| formula | symmetry | method | plasma frequency [eV] |
|---|---|---|---|
| Pd3GeTe8 | P-3m1 | ML-r2SCAN+rVV10 | 4.34 |